Estimated by a model fitted to DFT

When orthorhombic CrB(111) with a tetragonal Zr$_{5}$Te$_{4}$(110) overlayer is calculated with surrogate r2SCAN+rVV10, the interfacial work of separation is 1.73 J m⁻².